Surrogate-model predictions

At the estimated r²SCAN level, the P–vacancy pair moving on the As sublattice in GaAs (gallium(III) arsenide) (+3 charge state) shows a migration barrier of 1.99 eV. According to estimated r²SCAN, interstitial vanadium diffusion in cuprite dicopper oxide (Pn-3m) (+2 charge state) has a migration barrier of 0.75 eV. According to estimated r²SCAN, Ta migration by the vacancy mechanism in ZrO2 (P42/nmc) (tetragonal, on Zr's site, paired with a vacancy of Zr, charge -3) has a migration barrier of 3.4 eV. At the ML-r²SCAN level, the As–vacancy pair moving on the C sublattice in 3C-silicon carbide (F-43m) (+1 charge state) shows a migration barrier of 5.35 eV. According to estimated r²SCAN, Ti migration by the interstitial mechanism in ZnTe (F-43m) (zinc-blende, charge +4) has a migration barrier of 1.59 eV. According to ML-r²SCAN, the S–vacancy pair moving on the O sublattice in rutile germanium oxide (P42/mnm) (neutral) has a migration barrier of 4.24 eV. According to ML-HSE, Al_i migration in anatase titania (I41/amd) (+1 charge state) has a migration barrier of 1.26 eV. At the surrogate r²SCAN level, the Si–vacancy pair moving on the O sublattice in corundum aluminium oxide (R-3c) (neutral) shows a migration barrier of 3.51 eV.